Surrogate-model predictions

1. Nb(110)/YPO₄(100) interface: ML-predicted r2SCAN+rVV10 (remark: this method failed a lab check: a work of adhesion's change between two substrates) work of separation W_sep 1.2 J/m^2
2. Fm-3m Co2FeAl(110) on P63/mmc Er(10-10): ML-predicted r2SCAN+rVV10 work of separation W_sep 3.41 J/m^2
3. F-43m GaP(100) on Fm-3m BaTe(100): ML-predicted r2SCAN+rVV10 work of separation W_sep 0.57 J/m^2
4. Y₄C₅(110)/RbErO₂(101̄4) interface: ML-predicted r2SCAN+rVV10 (remark: this method failed a lab check: work of separation) work of separation W_sep 1.06 J/m^2
5. Nb₂AlC(0001)/Ba₃Nb₂O₈(0001) interface: ML-predicted r2SCAN+rVV10 (remark: this method failed a lab check: work of separation) work of separation W_sep 1.38 J/m^2
6. Fm-3m Pd(110) on I4/mmm NbPd3(001): ML-predicted r2SCAN+rVV10 work of separation W_sep 4.75 J/m^2
7. MgSe(100)/La₂TiO₅(100) interface: ML-predicted r2SCAN+rVV10 work of separation W_sep 1.38 J/m^2
8. K(111)/MgCu₂(111) interface: ML-predicted r2SCAN+rVV10 work of separation W_sep 1.14 J/m^2
9. Pnma CaTiO3(010) on P4/nmm NdSF(001): ML-predicted r2SCAN+rVV10 work of separation W_sep 1.29 J/m^2
10. Au(001) on ZrO2(100) (polar orthorhombic hafnia structure): ML-predicted r2SCAN+rVV10 (remark: this method failed a lab check: a work of adhesion's change between two substrates) work of separation W_sep 0.7 J/m^2
11. Pmn21 TaIrTe4(001) on Ccce AuSn4(001): ML-predicted r2SCAN+rVV10 work of separation W_sep 0.51 J/m^2
12. V(110)/Pd₁₆S₇(110) interface: ML-predicted r2SCAN+rVV10 work of separation W_sep 4.62 J/m^2